Values estimated by a neural network for possibly hypothetical materials (not calculations).

At the ML-HSE06+SOC level, the AlSb–InAs1−xSbx (x = 0.0625) heterointerface on AlAs(001) (remark: this method failed a lab check) shows an E_c(InAs0.9375Sb0.0625) - E_c(AlSb) of -0.6 eV.
At the ML-HSE06+SOC level, the In0.75Al0.25As0.1875P0.8125–AlAs1−xSbx (x = 0.5625) heterointerface on AlP0.4375Sb0.5625(001) (remark: this method failed a lab check) shows an E_c(AlAs0.4375Sb0.5625) - E_c(In0.75Al0.25As0.1875P0.8125) of 0.3 eV.